Estimates for ideal, clean interfaces

compound  theory  work of separation W_sep [J/m²]
film of tetragonal Nb4N5(100) on tetragonal HfSiS(001)  surrogate r²SCAN+rVV10  1.09